Machine-learning estimates, not calculations

## CuSbS₂(001) (Pnma) deposited on BP(100) (F-43m)
ML-predicted r2SCAN+rVV10 results
work of separation: 1.6 J/m²

## TaN(10-10) (P-6m2) deposited on KMgF₃(100) (Pm-3m)
ML-predicted r2SCAN+rVV10 results
remark: this method failed a lab check: work of separation
work of separation: 1.1 J/m²

## ZrSiS(001) (P4/nmm) deposited on TaON(100) (P2₁/c)
ML-predicted r2SCAN+rVV10 results
remark: this method failed a lab check: work of separation
work of separation: 1.3 J/m²

## BiVO₄(010) (C2/c) deposited on SrSb₂O₆(10-12) (P-31m)
ML-predicted r2SCAN+rVV10 results
work of separation: 1.1 J/m²

## P-6m2 WC(10-11) on Cmcm YGe(001)
ML-predicted r2SCAN+rVV10 results
work of separation: 2.8 J/m²

## Mo₂B(001) (I4/mcm) deposited on CdCN₂(01-12) (R-3m)
ML-predicted r2SCAN+rVV10 results
remark: this method failed a lab check: work of separation
work of separation: 2.1 J/m²

## P63/mmc MoSe2(0001) on R-3m AgScO2(0001)
ML-predicted r2SCAN+rVV10 results
work of separation: 1 J/m²

## ScNiSb(110) (F-43m) deposited on CdSnP₂(110) (I-42d)
ML-predicted r2SCAN+rVV10 results
work of separation: 2.2 J/m²